compound & functional & remark & static relative permittivity \\
\hline
a-Se-Ge-P (16 at.% Ge and 13 at.% P, balance Se) & ML-DFT-r2SCAN & a learned potential made the glass & 9 \\
amorphous hafnium zirconium tantalum oxide (Hf$_{0.78}$Zr$_{0.16}$Ta$_{0.06}$O$_{2.03}$) & ML-DFT-r2SCAN & a learned potential made the glass & 20 \\
amorphous Cr51Ta31Si18 oxide & ML-DFT-r2SCAN & a learned potential made the glass & 12 \\
amorphous hafnium tantalum oxide (Hf$_{0.78}$Ta$_{0.22}$O$_{2.11}$) & ML-DFT-r2SCAN & a learned potential made the glass & 19 \\
amorphous Si86Ni14 oxide & ML-DFT-r2SCAN & a learned potential made the glass & 4.2 \\
amorphous niobium germanium oxide (Nb$_{0.89}$Ge$_{0.11}$O$_{2.445}$) & ML-DFT-r2SCAN & a learned potential made the glass & 21 \\
amorphous As64W29Al7 oxide & ML-DFT-r2SCAN & a learned potential made the glass & 9 \\
amorphous Zr66Nb20Ge9Se5 oxide & ML-DFT-r2SCAN & a learned potential made the glass & 21 \\
amorphous indium gallium aluminum zinc oxide (Ga/(In+Ga+Al+Zn) = 0.27, Al/(In+Ga+Al+Zn) = 0.15, Zn/(In+Ga+Al+Zn) = 0.09) & ML-DFT-r2SCAN & a learned potential made the glass & 14 \\
a-As-Se-Te (30 at.% Se and 23 at.% Te, balance As) & ML-DFT-r2SCAN & a learned potential made the glass & 16 \\
a-Al-Sc-La-O (cation ratio Al:Sc:La = 53:29:18) & ML-DFT-r2SCAN & a learned potential made the glass & 15 \\
amorphous silicon boron zirconium oxide (Si$_{0.76}$B$_{0.15}$Zr$_{0.09}$O$_{1.925}$) & ML-DFT-r2SCAN & a learned potential made the glass & 4.4 \\
amorphous In51Al49 oxide & ML-DFT-r2SCAN & a learned potential made the glass & 12 \\
amorphous silicon aluminum yttrium oxide (Al/(Si+Al+Y) = 0.41, Y/(Si+Al+Y) = 0.11) & ML-DFT-r2SCAN & a learned potential made the glass & 6.7 \\
amorphous zirconium strontium yttrium aluminum oxide (Sr/(Zr+Sr+Y+Al) = 0.3, Y/(Zr+Sr+Y+Al) = 0.16, Al/(Zr+Sr+Y+Al) = 0.04) & ML-DFT-r2SCAN & a learned potential made the glass & 18 \\
amorphous Y37Al33Si30 oxide & ML-DFT-r2SCAN & a learned potential made the glass & 10 \\
a-Ga-P-Te-S (28 at.% P, 11 at.% Te and 4 at.% S, balance Ga) & ML-DFT-r2SCAN & a learned potential made the glass & 18 \\
amorphous silicon aluminum barium oxide (Al/(Si+Al+Ba) = 0.34, Ba/(Si+Al+Ba) = 0.25) & ML-DFT-r2SCAN & a learned potential made the glass & 8 \\
a-CaSiMgON (20.5 at.% Ca, 19.6 at.% Si, 2.6 at.% Mg, 47.6 at.% O and 9.8 at.% N) & ML-DFT-r2SCAN & a learned potential made the glass & 10 \\
amorphous zirconium magnesium aluminum oxide (Mg/(Zr+Mg+Al) = 0.26, Al/(Zr+Mg+Al) = 0.06) & ML-DFT-r2SCAN & a learned potential made the glass & 20 \\
amorphous zinc tin germanium oxide (Sn/(Zn+Sn+Ge) = 0.29, Ge/(Zn+Sn+Ge) = 0.06) & ML-DFT-r2SCAN & a learned potential made the glass & 14 \\
amorphous niobium potassium oxide (K/(Nb+K) = 0.28) & ML-DFT-r2SCAN & a learned potential made the glass & 18 \\
a-Ge$_3$SbSe & ML-DFT-r2SCAN & a learned potential made the glass & 27 \\
a-SiNaON (24.9 at.% Si, 23 at.% Na, 33.9 at.% O and 18.2 at.% N) & ML-DFT-r2SCAN & a learned potential made the glass & 7.3 \\
amorphous strontium sodium silicon oxide (Na/(Sr+Na+Si) = 0.19, Si/(Sr+Na+Si) = 0.19) & ML-DFT-r2SCAN & a learned potential made the glass & 12 \\
amorphous Ga48Al29Ti23 oxide & ML-DFT-r2SCAN & a learned potential made the glass & 13 \\
amorphous Si48Ge14Ga38 & ML-DFT-r2SCAN & a learned potential made the glass & 17 \\
a-ZrScLiON (33.7 at.% Zr, 1.4 at.% Sc, 1.1 at.% Li, 51 at.% O and 12.8 at.% N) & ML-DFT-r2SCAN & a learned potential made the glass & 26 \\
amorphous tin gallium silicon oxide (Ga/(Sn+Ga+Si) = 0.41, Si/(Sn+Ga+Si) = 0.17) & ML-DFT-r2SCAN & a learned potential made the glass & 11 \\
a-Zr-N-H-Mo (36 at.% N, 20 at.% H and 8 at.% Mo, balance Zr, mass density 2.782 g cm⁻³) & ML-DFT-r2SCAN & a learned potential made the glass & 19 \\
amorphous tin gallium zinc oxide (Ga/(Sn+Ga+Zn) = 0.33, Zn/(Sn+Ga+Zn) = 0.13) & ML-DFT-r2SCAN & a learned potential made the glass & 14 \\
amorphous tin gallium indium aluminum oxide (Sn$_{0.79}$Ga$_{0.11}$In$_{0.05}$Al$_{0.05}$O$_{1.895}$) & ML-DFT-r2SCAN & a learned potential made the glass & 14 \\